Approximate values from a learned model for known or invented materials

ML-hybrid DFT (HSE06) run on Tl2TeO6(112) (space group Cmce, No. 64), from the bulk band edges finished: ionization energy = 8.2 eV
ML-hybrid DFT (HSE06) run on barium sulfite(100) (space group P21/m, No. 11), from the bulk band edges finished: ionization energy = 6.3 eV
ML-DFT (r2SCAN) run on Ba5Bi2O9(O2) (space group C2/c, No. 15), (110)-oriented surface, from the bulk band edges finished: ionization energy = 4.0 eV
ML-hybrid DFT (HSE06) run on GaSbTe (space group C2/m), (40-1) surface, from the bulk band edges finished: ionization energy = 5.0 eV
ML-hybrid DFT (HSE06) run on Ba3In2Se6(010) (space group C2/c, No. 15), from the bulk band edges finished: ionization energy = 4.7 eV
ML-DFT (r2SCAN) run on BaYLiSe3(001) (space group Cmcm, No. 63), from the bulk band edges finished: ionization energy = 5.0 eV
ML-hybrid DFT (HSE06) run on SbCuW2O8 (space group P-1), (10-1) surface, from the bulk band edges finished: ionization energy = 6.0 eV
ML-DFT (r2SCAN) run on KNaLiInAs2(100) (space group C2, No. 5), from the bulk band edges finished: ionization energy = 2.7 eV
ML-DFT (r2SCAN) run on YSiAgSe2S2 (space group I4/m), (001) surface, from the bulk band edges finished: ionization energy = 5.9 eV
ML-DFT (r2SCAN) run on Ba3Fe2O5Te (space group P4/mmm), (113) surface, from the bulk band edges finished: ionization energy = 3.4 eV
ML-hybrid DFT (HSE06) run on chalcopyrite MgSnSb2(001), from the bulk band edges finished: ionization energy = 5.1 eV
ML-r2SCAN+U+rVV10 run on rubidium copper trifluoride(11-20) (space group P63/mmc, No. 194), from the bulk band edges finished: ionization energy = 7.0 eV